Ca9Al6SbAs13 (P21/m), Mg on Al's site by an ML model of the study of a defect (r2SCAN, against HSE06's band edges) (remark: further charges may be stable) => defect's formation energy in mid-gap, under the growth that favours it -0.1 eV
BaTe (barium telluride) (Fm$\bar{3}$m, no. 225), Ba vacancy defect, growth conditions most conducive to defect formation by ML-r2SCAN+rVV10 with HSE06 band edges (remark: further charges may be stable) => formation energy with Fermi level in mid gap 1.5 eV
cooperite (platinum(II) sulfide), N substituting for S, growth conditions most conducive to defect formation by ML-r2SCAN with HSE06 band edges (remark: further charges may be stable) => formation energy with Fermi level in mid gap 3.1 eV
Sr$_4$Hf$_3$SnO$_{12}$ (strontium hafnium tin oxide) (P$\bar{1}$, no. 2), Nb substituting for Hf, growth conditions most conducive to defect formation by ML-r2SCAN with HSE06 band edges (remark: further charges may be stable) => formation energy with Fermi level in mid gap 0.3 eV
double perovskite La$_2$MgPtO$_6$, S substituting for O, growth conditions most conducive to defect formation by ML-r2SCAN with HSE06 band edges (remark: further charges may be stable) => formation energy with Fermi level in mid gap 3.8 eV
Ba$_3$ZnNb$_2$O$_9$ (barium zinc niobate) (P$\bar{3}$m1, no. 164), K substituting for Ba, growth conditions most conducive to defect formation by ML-r2SCAN with HSE06 band edges (remark: further charges may be stable) => formation energy with Fermi level in mid gap 0.0 eV
Sr$_3$BiN (strontium bismuth nitride) (Pm$\bar{3}$m, no. 221), Te substituting for Bi, growth conditions most conducive to defect formation by ML-r2SCAN+rVV10 with HSE06 band edges (remark: further charges may be stable) => formation energy with Fermi level in mid gap -0.4 eV
Ag$_2$Fe$_2$Te$_3$Se (C2, no. 5), Ag vacancy defect, growth conditions most conducive to defect formation by ML-r2SCAN+rVV10 with HSE06 band edges (remark: further charges may be stable) => formation energy with Fermi level in mid gap 0.2 eV